compound, space group, system, functional, result
Y₂ScSnC(001) surface, P4/mmm, -, an ML model of the study of adsorption in HSE06+D4 (starting from r2SCAN's structures), adsorption energy of H by HSE06+D4 -1.05 eV
ScZrN₂(101̄4) surface, R3̄m, -, ML-RPBE, adsorption energy of O by RPBE -0.20 eV
Se₃Co₂Bi(112̄0) surface, P3̄m1, -, an ML model of the study of adsorption in HSE06+D4 (starting from r2SCAN's structures), adsorption energy of CO by HSE06+D4 -1.59 eV
V₄SiP₂(130) surface, Cmcm, -, ML-RPBE, adsorption energy of H by RPBE -0.73 eV
Ir2SnTe, P21/m, (001) surface, ML-RPBE, adsorption energy of S by RPBE -0.62 eV
La₃Ge₄(011) surface, Cmcm, -, an ML model of the study of adsorption in HSE06+D4 (starting from r2SCAN's structures), adsorption energy of H by HSE06+D4 -0.48 eV
LaOS(112) surface, I4/mmm, -, an ML model of the study of adsorption in HSE06 (starting from r2SCAN's structures), adsorption energy of CO by HSE06 -0.47 eV
TaCo₂B₄(112) surface, Immm, -, ML-RPBE, adsorption energy of H by RPBE -0.33 eV
Sc₂RhMg(210) surface, P4/mmm, -, an ML model of the study of adsorption in HSE06 (starting from r2SCAN's structures), adsorption energy of O by HSE06 -3.11 eV
NiPdAs(112̄3) surface, P6̄2m, -, an ML model of the study of adsorption in HSE06+D4 (starting from r2SCAN's structures), adsorption energy of CO by HSE06+D4 -1.60 eV
WB₂(112̄3) surface, P6/mmm, -, an ML model of the study of adsorption in HSE06 (starting from r2SCAN's structures), adsorption energy of O by HSE06 -0.78 eV
La₅ZnSi₂(100) surface, I4/mcm, -, ML-RPBE, adsorption energy of CO by RPBE -2.37 eV